Estimated by a model fitted to DFT

Compound; Method; Remark; W_sep [J/m²]
PtCoO2 (0001) deposited on Sc2C (10-10); ML-estimated r2SCAN+rVV10; -; 4.8
Ir (001) on top of C (110) (diamond type); ML-estimated r2SCAN+rVV10; this method failed its lab check; 4.9
P6422 TaSi2(10-11) on Pm-3m Ni3Ge(100); ML-estimated r2SCAN+rVV10; -; 5.5
RbO (001) deposited on LiI (100); ML-estimated r2SCAN+rVV10; -; 0.2
Pnnm CuSe2(001) on P63/mmc Re(0001); ML-estimated r2SCAN+rVV10; -; 3.2
AuSn (10-11) deposited on Co2MnGa (110); ML-estimated r2SCAN+rVV10; -; 2.4
NdTe (100) deposited on Zr3GeO8 (001); ML-estimated r2SCAN+rVV10; this method failed a lab check: work of separation; 1.5
ZrGe (110) deposited on NaCl (100); ML-estimated r2SCAN+rVV10; this method failed a lab check: work of separation; 0.4